Estimated by a model fitted to DFT

ML-predicted r2SCAN meta-GGA predicts that Mnᵢ diffusion in carborundum (space group P6₃mc) (4H, net charge 0) has a migration barrier of 2.28 eV.